Machine-learning estimates, not calculations

Fm-3m VN(100)/P6<sub>3</sub>/mmc MnTe(10-10) interface
functional: estimated r2SCAN+rVV10
remark: this method failed a lab check: work of separation
work of separation: 0.6 J/m²

P6<sub>3</sub>/mmc Os(0001)/C2/c SrAl<sub>4</sub>O<sub>7</sub>(100) interface
functional: estimated r2SCAN+rVV10
remark: this method failed a lab check: work of separation
work of separation: 1.1 J/m²

Pm-3m LuMg(111) on Fd-3m Ge(111)
functional: estimated r2SCAN+rVV10
remark: this method failed a lab check: work of separation
work of separation: 2.6 J/m²

Pnma PtGe(011)/Fd-3m Ge(111) interface
functional: estimated r2SCAN+rVV10
remark: this method failed a lab check: work of separation
work of separation: 1.9 J/m²

P-4m2 AlInAs<sub>2</sub>(100) [zincblende (110)]/R-3c IrF<sub>3</sub>(10-14) interface
functional: estimated r2SCAN+rVV10
work of separation: 2.7 J/m²

P6<sub>3</sub>/mmc MnBi(10-10)/Pm-3m FeRh(111) interface
functional: estimated r2SCAN+rVV10
work of separation: 2.4 J/m²

P4/mmm BaNb7O9(001) on Fm-3m Co2FeAl(111)
functional: estimated r2SCAN+rVV10
work of separation: 2.1 J/m²

P-31m Ta<sub>2</sub>N(10-10)/P6<sub>3</sub>/mcm Mn<sub>5</sub>Ge<sub>3</sub>(10-10) interface
functional: estimated r2SCAN+rVV10
work of separation: 3.1 J/m²

Pnma ScAlO<sub>3</sub>(110)/P4<sub>1</sub>2<sub>1</sub>2 SiO<sub>2</sub>(101) interface
functional: estimated r2SCAN+rVV10
work of separation: 3.3 J/m²

Fm-3m Ir(111)/I4<sub>1</sub>/amd YSi<sub>2</sub>(001) interface
functional: estimated r2SCAN+rVV10
work of separation: 4.5 J/m²

Pm-3m CsAu(110) on Pnma LaYO3(100)
functional: estimated r2SCAN+rVV10
work of separation: 0.8 J/m²

I4/mmm Mn<sub>3</sub>Ga(001)/I-4 Ni<sub>3</sub>P(100) interface
functional: estimated r2SCAN+rVV10
work of separation: 3.7 J/m²

P2<sub>1</sub>3 PdGa(110)/I-43d Cu<sub>15</sub>Si<sub>4</sub>(110) interface
functional: estimated r2SCAN+rVV10
work of separation: 3 J/m²

Co(0001) on Ta2C(01−11) (anti-CdI2 structure)
functional: estimated r2SCAN+rVV10
remark: this method has passed no lab check, and failed one on pairs that react
work of separation: 4.1 J/m²

P4/mmm TiAl(001) on P63/m Si3N4(10-10)
functional: estimated r2SCAN+rVV10
remark: this method failed a lab check: work of separation
work of separation: 4 J/m²

Fm-3m Pd(111)/C2/c LaNbO<sub>4</sub>(110) interface
functional: estimated r2SCAN+rVV10
remark: this method failed a lab check: work of separation
work of separation: 1 J/m²